Estimates for ideal, clean interfaces

| compound | functional | remark | work of separation [J/m²] |
|---|---|---|---|
| face-centered cubic Ac(111) grown on hexagonal Zr₅Si₃(0001) | ML-predicted r²SCAN+rVV10 | - | 2.34 |
| cubic VFeSb(110) grown on trigonal CaCd₂Sb₂(0001) | ML-predicted r²SCAN+rVV10 | - | 1.56 |
| Fm-3m Yb(111) on F-43m Li2AgSb(100) | ML-predicted r²SCAN+rVV10 | this method failed a lab check: work of separation | 1.36 |
| rhombohedral PdCoO₂(0001) grown on orthorhombic Nb₃B₄(001) | ML-predicted r²SCAN+rVV10 | - | 5.27 |
| tetragonal HfH₂(101) grown on tetragonal CuAl₂(211) | ML-predicted r²SCAN+rVV10 | - | 2.18 |
| P4/mmm FePt(101) on R-3m RbHoSe2(10-14) | ML-predicted r²SCAN+rVV10 | this method failed a lab check: work of separation | 1.31 |
| cubic YB₁₂(110) grown on post-perovskite CaPtO₃(110) | ML-predicted r²SCAN+rVV10 | this method failed a lab check: work of separation | 4.95 |
| C49 ZrSi₂(001) grown on fcc Cu(100) | ML-predicted r²SCAN+rVV10 | - | 2.89 |
| hexagonal perovskite Ba₅Ta₄O₁₅(0001) grown on α-Li₂O(111) | ML-predicted r²SCAN+rVV10 | - | 0.71 |
| Pm-3m SrTiO3(100) on Fm-3m KI(100) | ML-predicted r²SCAN+rVV10 | - | 0.4 |
| rhombohedral B₆As(10-11) grown on NaCl-type NaI(100) | ML-predicted r²SCAN+rVV10 | - | 0.41 |
| P21/c Pd7Se2(001) on Fm-3m Rh(100) | ML-predicted r²SCAN+rVV10 | - | 3.36 |
| Ni(001) on a HfSiO₄(100) substrate | ML-predicted r²SCAN+rVV10 | this method failed a lab check: a work of adhesion's change between two substrates | 1.26 |
| Pb(001) on a NaCl(001) substrate | ML-predicted r²SCAN+rVV10 | this method failed a lab check: a work of adhesion's change between two substrates | 0.23 |
| V(110) on a PtSi(210) substrate | ML-predicted r²SCAN+rVV10 | this method has passed no lab check, and failed one on pairs that react | 3.86 |
| tetragonal LaOF(101) grown on orthorhombic SrSi₆N₈(010) | ML-predicted r²SCAN+rVV10 | - | 1.86 |
| tetragonal Nb₃Si₂(111) grown on hexagonal Hf(10-11) | ML-predicted r²SCAN+rVV10 | - | 4.19 |
| R-3m PtTe(0001) on Pnma Cr3C(001) | ML-predicted r²SCAN+rVV10 | - | 2.52 |
| delafossite PtCoO₂(01-12) grown on Cu3Au-type NbIr₃(100) | ML-predicted r²SCAN+rVV10 | - | 3.72 |
| face-centered cubic Rh(111) grown on D8m W₅Si₃(110) | ML-predicted r²SCAN+rVV10 | - | 5.14 |
| hexagonal TiB₂(10-11) grown on hexagonal Zr₃Al₃C₅(0001) | ML-predicted r²SCAN+rVV10 | - | 2.52 |
| Pm-3m NbO(110) on R-3m KDyS2(10-14) | ML-predicted r²SCAN+rVV10 | this method failed a lab check: work of separation | 1.26 |
| cubic SrPd₂(100) grown on hexagonal close-packed Os(0001) | ML-predicted r²SCAN+rVV10 | - | 3.02 |
| cubic ScPd₃(110) grown on rhombohedral BiI₃(01-12) | ML-predicted r²SCAN+rVV10 | this method failed a lab check: work of separation | 1.8 |